Q: What does an ML model of a dielectric-dependent hybrid + spin-orbit coupling give for the β-Al0.75In0.5Ga0.75O3–β-AlIn0.5Ga0.5O3 heterointerface, coherently strained to (001)-oriented β-AlGaO3 (remark: this method failed a lab check)?
A: The band offset VBM(first layer) − VBM(second layer) is 0.07 eV.

Q: What does an ML model of a dielectric-dependent hybrid + spin-orbit coupling give for the CaGeO3–CaTiO3 heterointerface, coherently strained to (001)-oriented SrTiO3 (remark: this method failed a lab check)?
A: The band offset VBM(first layer) − VBM(second layer) is -0.27 eV.

Task: estimate the ML model of a dielectric-dependent hybrid + spin-orbit coupling result for the SrHfO3–NaTaO3 heterointerface, coherently strained to (001)-oriented SrTiO3 (remark: this method failed a lab check).
Answer: band offset VBM(first layer) − VBM(second layer) -0.04 eV

Task: estimate the ML model of a dielectric-dependent hybrid + spin-orbit coupling result for Sr0.5Pb0.5Zr0.75Hf0.25O3/KTaO3 on Ba0.5Pb0.5TiO3(001) (remark: this method failed a lab check).
Answer: band offset VBM(first layer) − VBM(second layer) 1.09 eV

Task: estimate the ML model of a dielectric-dependent hybrid + spin-orbit coupling result for the K0.5Ag0.5NbO3–NaTaO3 heterointerface, coherently strained to (001)-oriented Ba0.5Sr0.5TiO3 (remark: this method failed a lab check).
Answer: band offset VBM(first layer) − VBM(second layer) 0.59 eV

Q: What does an ML model of a dielectric-dependent hybrid + spin-orbit coupling give for the β-(Al0.75In0.25)2O3–β-Ga2O3 heterointerface, coherently strained to (−201)-oriented β-Al0.5In0.5GaO3 (remark: this method failed a lab check)?
A: The band offset VBM(first layer) − VBM(second layer) is -0.17 eV.

Q: What does an ML model of a dielectric-dependent hybrid + spin-orbit coupling give for the KSbO3–CaTiO3 heterointerface, coherently strained to (001)-oriented SrTiO3 (remark: this method failed a lab check)?
A: The band offset VBM(first layer) − VBM(second layer) is -0.64 eV.

Task: estimate the ML model of a dielectric-dependent hybrid + spin-orbit coupling result for β-In0.5Ga1.5O3/β-AlIn0.25Ga0.75O3 on β-Ga2O3(001) (remark: this method failed a lab check).
Answer: band offset VBM(first layer) − VBM(second layer) 0.27 eV

Task: estimate the ML model of a dielectric-dependent hybrid + spin-orbit coupling result for the β-(Al0.75In0.25)2O3–β-Al0.75In0.25GaO3 heterointerface, coherently strained to (010)-oriented β-Al1.25Ga0.75O3 (remark: this method failed a lab check).
Answer: band offset VBM(first layer) − VBM(second layer) -0.24 eV

Task: estimate the ML model of a dielectric-dependent hybrid + spin-orbit coupling result for the CaZrO3–KTa0.5Sb0.5O3 heterointerface, coherently strained to (001)-oriented PbTiO3 (remark: this method failed a lab check).
Answer: band offset VBM(first layer) − VBM(second layer) 0.27 eV

Q: What does an ML model of a dielectric-dependent hybrid + spin-orbit coupling give for BaSn0.25Ti0.75O3/SrZr0.5Sn0.5O3 on AgNbO3(001) (remark: this method failed a lab check)?
A: The band offset VBM(first layer) − VBM(second layer) is 0.68 eV.

Task: estimate the ML model of a dielectric-dependent hybrid + spin-orbit coupling result for the SrSn0.75Ge0.25O3–LaAl0.5Lu0.5O3 heterointerface, coherently strained to (001)-oriented PrScO3 (remark: this method failed a lab check).
Answer: band offset VBM(first layer) − VBM(second layer) -0.74 eV

Task: estimate the ML model of a dielectric-dependent hybrid + spin-orbit coupling result for the β-Al0.5In0.5GaO3–β-(In0.125Ga0.875)2O3 heterointerface, coherently strained to (−201)-oriented β-Ga2O3 (remark: this method failed a lab check).
Answer: band offset VBM(first layer) − VBM(second layer) 0.27 eV

Task: estimate the ML model of a dielectric-dependent hybrid + spin-orbit coupling result for SrZrO3/KTaO3 on Ba0.5Ca0.5HfO3(001) (remark: this method failed a lab check).
Answer: band offset VBM(first layer) − VBM(second layer) -0.51 eV

Task: estimate the ML model of a dielectric-dependent hybrid + spin-orbit coupling result for the CaTiO3–PbTiO3 heterointerface, coherently strained to (001)-oriented SrTiO3 (remark: this method failed a lab check).
Answer: band offset VBM(first layer) − VBM(second layer) -1.19 eV

Q: What does an ML model of a dielectric-dependent hybrid + spin-orbit coupling give for the BiScO3–KTa0.25Nb0.75O3 heterointerface, coherently strained to (001)-oriented KTaO3 (remark: this method failed a lab check)?
A: The band offset VBM(first layer) − VBM(second layer) is 0.70 eV.

Task: estimate the ML model of a dielectric-dependent hybrid + spin-orbit coupling result for the β-(Al0.75In0.25)2O3–β-AlIn0.25Ga0.75O3 heterointerface, coherently strained to (010)-oriented β-Al1.25In0.25Ga0.5O3 (remark: this method failed a lab check).
Answer: band offset VBM(first layer) − VBM(second layer) -0.15 eV

Task: estimate the ML model of a dielectric-dependent hybrid + spin-orbit coupling result for PbGeO3/KTaO3 on GdScO3(001) (remark: this method failed a lab check).
Answer: band offset VBM(first layer) − VBM(second layer) 0.97 eV

Task: estimate the ML model of a dielectric-dependent hybrid + spin-orbit coupling result for the Sr0.5Pb0.5TiO3–NaTa0.75Nb0.25O3 heterointerface, coherently strained to (001)-oriented SrTiO3 (remark: this method failed a lab check).
Answer: band offset VBM(first layer) − VBM(second layer) 1.38 eV

Q: What does an ML model of a dielectric-dependent hybrid + spin-orbit coupling give for the Ba0.5Pb0.5Hf0.75Ti0.25O3–Sr0.5Pb0.5Hf0.25Ti0.75O3 heterointerface, coherently strained to (001)-oriented PrScO3 (remark: this method failed a lab check)?
A: The band offset VBM(first layer) − VBM(second layer) is -0.25 eV.

Task: estimate the ML model of a dielectric-dependent hybrid + spin-orbit coupling result for the SrHf0.5Ge0.5O3–SrSnO3 heterointerface, coherently strained to (001)-oriented SrTiO3 (remark: this method failed a lab check).
Answer: band offset VBM(first layer) − VBM(second layer) 0.28 eV

Task: estimate the ML model of a dielectric-dependent hybrid + spin-orbit coupling result for the SrHf0.75Sn0.25O3–SrHfO3 heterointerface, coherently strained to (001)-oriented Sr0.5Pb0.5Zr0.5Ti0.5O3 (remark: this method failed a lab check).
Answer: band offset VBM(first layer) − VBM(second layer) -0.07 eV

Q: What does an ML model of a dielectric-dependent hybrid + spin-orbit coupling give for β-Al1.5In0.5O3/β-Al0.75Ga1.25O3 on β-Al0.5Ga1.5O3(010) (remark: this method failed a lab check)?
A: The band offset VBM(first layer) − VBM(second layer) is -0.25 eV.

Q: What does an ML model of a dielectric-dependent hybrid + spin-orbit coupling give for the KNbO3–K0.5Ag0.5Ta0.25Sb0.75O3 heterointerface, coherently strained to (001)-oriented LSAT (remark: this method failed a lab check)?
A: The band offset VBM(first layer) − VBM(second layer) is -0.21 eV.

Q: What does an ML model of a dielectric-dependent hybrid + spin-orbit coupling give for β-In0.5Ga1.5O3/β-Al0.75Ga1.25O3 on β-Ga2O3(010) (remark: this method failed a lab check)?
A: The band offset VBM(first layer) − VBM(second layer) is 0.01 eV.

Task: estimate the ML model of a dielectric-dependent hybrid + spin-orbit coupling result for the Y0.5Bi0.5ScO3–LaYO3 heterointerface, coherently strained to (001)-oriented Ba0.5Pb0.5TiO3 (remark: this method failed a lab check).
Answer: band offset VBM(first layer) − VBM(second layer) 0.90 eV

Q: What does an ML model of a dielectric-dependent hybrid + spin-orbit coupling give for the Ba0.5Pb0.5HfO3–LaLu0.75Y0.25O3 heterointerface, coherently strained to (001)-oriented GdScO3 (remark: this method failed a lab check)?
A: The band offset VBM(first layer) − VBM(second layer) is -0.06 eV.

Q: What does an ML model of a dielectric-dependent hybrid + spin-orbit coupling give for Ba0.5Sr0.5Sn0.5Ge0.5O3/PbZr0.25Sn0.75O3 on CaSnO3(001) (remark: this method failed a lab check)?
A: The band offset VBM(first layer) − VBM(second layer) is -1.02 eV.

Task: estimate the ML model of a dielectric-dependent hybrid + spin-orbit coupling result for K0.5Ag0.5TaO3/SrSnO3 on SrTiO3(001) (remark: this method failed a lab check).
Answer: band offset VBM(first layer) − VBM(second layer) 0.94 eV

Q: What does an ML model of a dielectric-dependent hybrid + spin-orbit coupling give for the CaZrO3–KNbO3 heterointerface, coherently strained to (001)-oriented CaZr0.75Ti0.25O3 (remark: this method failed a lab check)?
A: The band offset VBM(first layer) − VBM(second layer) is -0.48 eV.

Q: What does an ML model of a dielectric-dependent hybrid + spin-orbit coupling give for β-Al1.25Ga0.75O3/β-Al0.5In0.5GaO3 on β-Ga2O3(010) (remark: this method failed a lab check)?
A: The band offset VBM(first layer) − VBM(second layer) is -0.27 eV.

Q: What does an ML model of a dielectric-dependent hybrid + spin-orbit coupling give for the K0.5Ag0.5NbO3–Sr0.5Pb0.5Hf0.75Sn0.25O3 heterointerface, coherently strained to (001)-oriented BiLuO3 (remark: this method failed a lab check)?
A: The band offset VBM(first layer) − VBM(second layer) is -0.19 eV.